interface of AlAs0.875Sb0.125 with Zn0.3125Mg0.6875S0.5Se0.5, strained to Ge (110)
functional: ML-HSE06 with spin–orbit coupling
remark: this method failed a lab check
VBO (AlAs0.875Sb0.125 − Zn0.3125Mg0.6875S0.5Se0.5): 1.8 eV

interface of In0.75Ga0.25Sb with In0.875Ga0.125Sb, strained to In0.625Ga0.375Sb (001)
functional: ML-HSE06 with spin–orbit coupling
remark: this method failed a lab check
VBO (In0.75Ga0.25Sb − In0.875Ga0.125Sb): 0.0 eV

interface of In0.625Ga0.375As with In0.6875Al0.3125As0.125P0.875, strained to InAs (001)
functional: ML-HSE06 with spin–orbit coupling
remark: this method failed a lab check
VBO (In0.625Ga0.375As − In0.6875Al0.3125As0.125P0.875): 0.3 eV

interface of GaAs0.5Sb0.5 with In0.4375Ga0.5625As0.6875Sb0.3125, strained to InP (110)
functional: ML-HSE06 with spin–orbit coupling
remark: this method failed a lab check
VBO (GaAs0.5Sb0.5 − In0.4375Ga0.5625As0.6875Sb0.3125): 0.0 eV